Rough figures, taken from calculations and perturbed at random

approximate HSE predicts that Zr on Hf's site next to interstitial O in HfO2 (Pca21) (remark: the host may rearrange around Zr_Hf–O_i(+2)) has a transition level above valence band (+2/0) of 0.8 eV.
approximate HSE predicts that the $\mathrm{C_{N}}$–$\mathrm{V_{Al}}$ pair in w-AlN (remark: C_N–v_Al(+5) can rearrange into a lower defect; C_N–v_Al(+5) may not be converged; C_N–v_Al(+4) can rearrange into a lower defect; C_N–v_Al(+4) may not be converged; C_N–v_Al can rearrange into a lower defect) has a transition level above valence band (+5/+4) of 0.36 eV.
approximate HSE gives the $\mathrm{Si_{C}}$–$\mathrm{O_{i}}$ pair in 4H-SiC (P6$_{3}$mc) (remark: the host may rearrange around Si_C–O_i(+4); Si_C–O_i(+4) may not be converged) a transition level above valence band (+4/+2) of 0.21 eV.
approximate HSE predicts that the $\mathrm{C_{N}}$–$\mathrm{Si_{Ga}}$ pair in wurtzite GaN has a transition level above valence band (+1/0) of 0.34 eV.
approximate HSE predicts that Ge on Zr's site next to Ge on Zr's site in monoclinic ZrO2 (P21/c) has a transition level above valence band (+1/0) of 0.6 eV.
approximate HSE gives the $\mathrm{W_{Hf}}$–$\mathrm{Y_{Zr}}$ pair in ordered Hf$_{0.5}$Zr$_{0.5}$O$_{2}$ (Pc) (ordered alloy phase) (remark: some electrons of W_Hf–Y_Zr(-4) may be the host's own; some electrons of W_Hf–Y_Zr(-5) may be the host's own) a transition level above valence band (-4/-5) of 5.73 eV.
approximate HSE predicts that the $\mathrm{Ge_{La}}$–$\mathrm{V_{La}}$ pair in hexagonal La$_{2}$O$_{3}$ (remark: the host may rearrange around Ge_La–v_La(-4); Ge_La–v_La(-4) may not be converged; some electrons of Ge_La–v_La(-6) may be the host's own; Ge_La–v_La(-6) may not be converged; Ge_La–v_La can rearrange into a lower defect; the host may rearrange around Ge_La–v_La(-6)) has a transition level above valence band (-4/-6) of 4.7 eV.
approximate HSE predicts that the $\mathrm{N_{O}}$–$\mathrm{H_{i}}$ pair in alpha-Al$_{2}$O$_{3}$ has a transition level above valence band (+1/0) of 1.05 eV.
approximate HSE predicts that the $\mathrm{Sn_{Ga}}$–$\mathrm{V_{O}}$ pair in InGaZnO$_{4}$ (P2/m) (ordered alloy phase) has a transition level above valence band (+3/+1) of 1.22 eV.
approximate HSE predicts that the $\mathrm{Mg_{Ga}}$–$\mathrm{V_{Ga}}$ pair in monoclinic Ga$_{2}$O$_{3}$ (remark: Mg_Ga–v_Ga(+1) can rearrange into a lower defect; the host may rearrange around Mg_Ga–v_Ga(+1); Mg_Ga–v_Ga(-1) has rearranged away from the named sites; Mg_Ga–v_Ga can rearrange into a lower defect) has a transition level above valence band (+1/-1) of 1.48 eV.
approximate HSE gives the $\mathrm{C_{N}}$–$\mathrm{V_{B}}$ pair in cubic BN (remark: C_N–v_B(-3) may not be converged; C_N–v_B can rearrange into a lower defect) a transition level above valence band (-2/-3) of 4.44 eV.
approximate HSE predicts that the $\mathrm{S_{Si}}$–$\mathrm{V_{Si}}$ pair in diamond cubic Si (Fd$\bar{3}$m) (remark: at or just beyond a band edge in HSE06) has a transition level above valence band (+2/+1) of 0.01 eV.